Surrogate-model predictions

{"formula": "MgO", "case": "Fe(i)-Na(Mg) complex", "xc": "estimated HSE06", "complex binding energy (p-type limit, E_F = E_v, positive means attraction) [eV]": 1.31}
{"formula": "monoclinic Ga2O3", "case": "S(O)-Na(Ga) complex", "xc": "ML-predicted HSE06", "complex binding energy (Na(Ga)′′ + S(O)^{×} → (Na(Ga)–S(O))′′, positive means attraction) [eV]": 0.13}
{"formula": "diamond cubic Si", "sg": "Fd-3m", "case": "Zn on Si's site next to interstitial Mn", "xc": "surrogate HSE06", "complex binding energy (n-type limit, E_F = E_c, positive means attraction) [eV]": 1.32}
{"formula": "rutile SnO2", "sg": "P4_2/mnm", "case": "In(Sn)-As(O) complex", "xc": "ML-HSE06", "complex binding energy (n-type limit, E_F = E_c, positive means attraction) [eV]": -0.35}
{"formula": "2H-MoS2", "case": "F(S)-B(Mo) complex", "xc": "ML-predicted HSE06", "complex binding energy (E_F = E_v + E_g/2, positive means attraction) [eV]": 1.64}
{"formula": "alpha-quartz SiO2", "sg": "P3221", "case": "interstitial K next to interstitial O", "xc": "ML-estimated HSE06", "complex binding energy (K(i)^{•} + O(i)^{×} → (K(i)–O(i))^{•}, positive means attraction) [eV]": 0.35}
{"formula": "monoclinic ZrO2", "sg": "P2_1/c", "case": "Y(Zr)-W(Zr) complex", "xc": "ML-HSE06", "complex binding energy (W(Zr)′ + Y(Zr)′ → (W(Zr)–Y(Zr))′′, positive means attraction) [eV]": -0.12}
{"formula": "bixbyite Y2O3", "case": "Zn(Y)-La(Y) complex", "xc": "ML-estimated HSE06", "complex binding energy (La(Y)^{×} + Zn(Y)′ → (La(Y)–Zn(Y))′, positive means attraction) [eV]": 0.27}
{"formula": "4H-SiC", "case": "C(i)-Ti(Si) complex", "xc": "ML-predicted HSE06", "complex binding energy (Ti(Si)^{×} + C(i)^{×} → (Ti(Si)–C(i))^{×}, positive means attraction) [eV]": 1.17}
{"formula": "alpha-SnO", "sg": "P4/nmm", "case": "C(O)-Ba(Sn) complex", "xc": "ML-predicted HSE06", "complex binding energy (Ba(Sn)^{×} + C(O)^{×} → (Ba(Sn)–C(O))^{×}, positive means attraction) [eV]": -0.07}
{"formula": "rhombohedral perovskite LaAlO3", "case": "Ni(i)-Na(i) complex", "xc": "estimated HSE06", "complex binding energy (Na(i)^{•} + Ni(i)^{×} → (Na(i)–Ni(i))^{•}, positive means attraction) [eV]": 0.21}
{"formula": "GaAs", "case": "K(Ga)-C(As) complex", "xc": "estimated HSE06", "complex binding energy (neutral defects, positive means attraction) [eV]": 0.77}